Machine-learning estimates

[ML-HSE06] NaCoS₂ (space group I4₁/a, tetragonal): optical polarizability = 12.0 Å³ per formula unit
[ML-r2SCAN] Ca₂CdTeWO₉ (space group P2₁/m, monoclinic): optical polarizability = 21.0 Å³ per formula unit
[ML-r2SCAN+U and HSE06] Dy₇FeNi₁₃Pt₇O₃₅ (space group C2, monoclinic): optical polarizability = 63.3 Å³ per formula unit
[ML-r2SCAN+U and HSE06] Ca2CrNbO6 (space group C2/m): optical polarizability = 15.2 Å³ per formula unit